Machine-learning estimates for known or invented materials

When O vacancy migration in GaMo₅O₁₁Si (P2/c, monoclinic) (path: the easiest) is calculated with ML-r2SCAN on a learned potential's paths, the migration barrier is 1.2 eV.
When N vacancy migration in BaN₇OThY₆ (P4/mmm, tetragonal) (path: the easiest) is calculated with ML-r2SCAN on a learned potential's paths, the migration barrier is 2.6 eV.